1. Nd11BAs4O28 (P2), (10-1) surface: ML-r2SCAN meta-GGA surface energy per unit area 0.98 J m⁻²
2. Ta2PrBaO3N3 (Pmc2_1), (100) surface: ML-r2SCAN meta-GGA surface energy per unit area 1.25 J m⁻²
3. V3O4F (C2/m), (010) surface: ML-r2SCAN meta-GGA surface energy per unit area 1.23 J m⁻²
4. Pb3Pd3Sb4 (Cmcm), (061) surface: ML-r²SCAN+rVV10 surface energy per unit area 0.71 J m⁻²
5. Mg3V4 (R-3), (2-1-16) surface: ML-r2SCAN meta-GGA surface energy per unit area 1.22 J m⁻²
6. Rh4YP2 (P4_2/mnm), (110) surface: ML-r2SCAN meta-GGA surface energy per unit area 1.76 J m⁻²
7. LaFe2P2 (I4/mmm), (105) surface: ML-r2SCAN meta-GGA surface energy per unit area 1.18 J m⁻²
8. V2FePd8 (C2/m), (001) surface: ML-r2SCAN meta-GGA surface energy per unit area 1.67 J m⁻²
9. Sn3FeTi5 (P6_3/mcm), (0001) surface: ML-r2SCAN meta-GGA surface energy per unit area 1.53 J m⁻²
10. Ga5Rh6Hf (Cmmm), (010) surface: ML-r2SCAN meta-GGA surface energy per unit area 1.42 J m⁻²
11. La2Co3Cu9As7 (P-6), (10-10) surface: ML-r2SCAN meta-GGA surface energy per unit area 0.93 J m⁻²
12. ScGaF6 (R-3), (10-10) surface: ML-r2SCAN meta-GGA surface energy per unit area 0.82 J m⁻²
13. Hg2GaAsI4 (C2/c), (100) surface: ML-r²SCAN+rVV10 surface energy per unit area 0.19 J m⁻²
14. MoNb2Hf (Fm-3m), (310) surface: ML-r2SCAN meta-GGA surface energy per unit area 2.30 J m⁻²
15. ZrRh2Ge (Pnma), (203) surface: ML-r2SCAN meta-GGA surface energy per unit area 1.85 J m⁻²
16. SrPdSc (F-43m), (111) surface: ML-r²SCAN+rVV10 surface energy per unit area 0.66 J m⁻²
17. ZnSb2Se (R3m), (10-17) surface: ML-r²SCAN+rVV10 surface energy per unit area 0.44 J m⁻²
18. LaTaVGe2 (I-4m2), (100) surface: ML-r2SCAN meta-GGA surface energy per unit area 1.65 J m⁻²
19. Bi2LuNa3Te6 (C2/m), (20-1) surface: ML-r²SCAN+rVV10 surface energy per unit area 0.42 J m⁻²
20. Zn2MgTeSe2 (Cc), (30-1) surface: ML-r²SCAN+rVV10 surface energy per unit area 0.51 J m⁻²
21. PdPt4Ag4 (I4/mmm), (103) surface: ML-r2SCAN meta-GGA surface energy per unit area 1.48 J m⁻²
22. TiCu2O4 (P2_1/c), (001) surface: ML-r2SCAN meta-GGA surface energy per unit area 0.96 J m⁻²
23. Ru6As2C (Fm-3m), (311) surface: ML-DFT (PBEsol) surface energy per unit area 2.15 J m⁻²
24. Mg3Ti6Tl4Sb10Ir3Ru4 (P4mm), (100) surface: ML-DFT (PBEsol) surface energy per unit area 0.85 J m⁻²